Estimates from a network trained on simulations for known or invented materials (not first-principles results).

Q: What does ML-r2SCAN+rVV10 with HSE06 band edges give for NbPd3 (112) [I4/mmm]/RbIO3 (11-20) [R3m] (remark: this method failed a lab check)?
A: The E_c − E_F at the interface is 1.2 eV.